Estimated by a model fitted to DFT

| compound | theory | remark | result |
|---|---|---|---|
| cubic LaAlO₃(110)/ScNbO₄(110) | ML-estimated r²SCAN+rVV10 | - | work of separation (WoS) 2.04 J/m^2 |
| ScPtSb(110)/LaTaO₄(001) | ML-estimated r²SCAN+rVV10 | - | work of separation (WoS) 1.38 J/m^2 |
| HfB₁₂(100)/K₂PdCl₄(001) | ML-estimated r²SCAN+rVV10 | this method failed a lab check: work of separation | work of separation (WoS) 0.26 J/m^2 |
| R-3m NaTmS2(10-14) on Ibam SiS2(010) | ML-estimated r²SCAN+rVV10 | - | work of separation (WoS) 0.29 J/m^2 |
| TiC(100)/FeAl₃Si₂(001) | ML-estimated r²SCAN+rVV10 | - | work of separation (WoS) 3.08 J/m^2 |
| Nb(110) on a MoN(10−11) substrate | ML-estimated r²SCAN+rVV10 | this method has passed no lab check, and failed one on pairs that react | interfacial cleavage energy 4.35 J/m^2 |
| BaGeF₆(01-12)/MgMoN₂(10-12) | ML-estimated r²SCAN+rVV10 | - | work of separation (WoS) 0.84 J/m^2 |
| Bi₂Ru₂O₇(100)/ZrC(100) | ML-estimated r²SCAN+rVV10 | - | work of separation (WoS) 2.12 J/m^2 |
| Ir₃Si(001)/LaBO₃(101) | ML-estimated r²SCAN+rVV10 | this method failed a lab check: work of separation | work of separation (WoS) 1.11 J/m^2 |
| MoP₂(010)/Mo₃Ge(100) | ML-estimated r²SCAN+rVV10 | - | work of separation (WoS) 3.39 J/m^2 |
| Pm-3m ScPd3(111) on Pna21 BeSiN2(100) | ML-estimated r²SCAN+rVV10 | this method failed a lab check: work of separation | work of separation (WoS) 2.97 J/m^2 |
| Ca₂Si(011)/ScNiSb(110) | ML-estimated r²SCAN+rVV10 | - | work of separation (WoS) 1.45 J/m^2 |
| Ra(110)/Er₂O₂Se(01-11) | ML-estimated r²SCAN+rVV10 | this method failed a lab check: work of separation | work of separation (WoS) 1.04 J/m^2 |
| PdTe(0001)/BaTe(100) | ML-estimated r²SCAN+rVV10 | this method failed a lab check: work of separation | work of separation (WoS) 0.81 J/m^2 |
| P42/mnm IrO2(100) on Immm V3B4(001) | ML-estimated r²SCAN+rVV10 | - | work of separation (WoS) 5.3 J/m^2 |
| GaP(110)/ZrCoBi(110) | ML-estimated r²SCAN+rVV10 | - | work of separation (WoS) 1.62 J/m^2 |
| I4/m Ti5Se4(110) on P63mc BeO(10-10) | ML-estimated r²SCAN+rVV10 | this method failed a lab check: work of separation | work of separation (WoS) 0.57 J/m^2 |
| Pm-3m MgAg(100) on P-6m2 MoC(10-10) | ML-estimated r²SCAN+rVV10 | - | work of separation (WoS) 2.87 J/m^2 |
| HoTl(100)/Ca₃AsN(100) | ML-estimated r²SCAN+rVV10 | this method failed a lab check: work of separation | work of separation (WoS) 1.69 J/m^2 |
| NbPd₃(101)/SrPd₂(111) | ML-estimated r²SCAN+rVV10 | - | work of separation (WoS) 2.6 J/m^2 |
| ThNi₂(10-10)/Ba₂ZnSb₂(110) | ML-estimated r²SCAN+rVV10 | this method failed a lab check: work of separation | work of separation (WoS) 1.56 J/m^2 |
| Mo₃Ga(111)/Tc(0001) | ML-estimated r²SCAN+rVV10 | - | work of separation (WoS) 5.07 J/m^2 |
| NbRu(111)/RhTe(10-10) | ML-estimated r²SCAN+rVV10 | - | work of separation (WoS) 2.75 J/m^2 |
| RbPrSe₂(10-14)/Ca₃SiO(100) | ML-estimated r²SCAN+rVV10 | - | work of separation (WoS) 0.67 J/m^2 |